Estimates, from a fitted model

ML-estimated thermal conductivity κ [W/(cm K)]:
Cu3NbS3.69Se0.31 is 0.0316
NaMnB2F9 is 0.0155
RbY(MoO4)2 is 0.0261
Sr0.7Mn0.3Te is 0.0169
Na3SmBi2 is 0.0127
CuErF5 is 0.0217
Ca2.88Fe0.09Mn0.03Al1.94Ga0.06Si3O12 is 0.065
BaCu0.61In1.39P2 is 0.0235
FeTe0.97S0.03 [P4/nmm] is 0.0346
Sb3.2As0.8 is 0.065
Sr2YBrO3 is 0.0230
Cs2SeO3 is 0.0081
Na3ErSb2 is 0.0150
YbRhO3 is 0.056
tetragonal Sr0.8Mg0.2Zn0.8Sb2 [#129] is 0.0102
BiFS is 0.0126
SrBe2As2 [P-3m1] is 0.095
InSiSe3 is 0.0132
Sm3SbO7 [Fm-3m] is 0.0169
SrZn(SiO3)2 is 0.0288
YSiAs2 is 0.115
KSrB7O12 is 0.0300
ordered GaSb0.75As0.25 is 0.106
Hg3(AsS4)2 is 0.0082